Crystal	Symmetry	System	Method	Remark	Result
Au	Fm-3m	dilute Nb solute	ML-r2SCAN	-	solution energy E_sol (elemental solute reference) 0.14 eV
SO3	Pna21, No. 33	(110) slab, from the bulk band edges	ML-r2SCAN	-	VBM depth below vacuum 10.03 eV
InxGa1−xAs (x = 0.375)/CdS heterostructure grown on InP(001)	-	-	ML-HSE06+SOC	this method failed a lab check	VBO (In0.375Ga0.625As − CdS) 1.40 eV
Rb3CeY2Se6	C2/m	-	ML-r²SCAN+rVV10	-	enthalpy of formation -2.04 eV/atom